Learned estimates of DFT results for materials that may not exist:

ML-r2SCAN, quasi-harmonic to first order predicts that orthorhombic Ti3O3N2 (Cmcm) has a mean linear thermal expansion coefficient at 300 K from r2SCAN of 6.6 ppm/°C.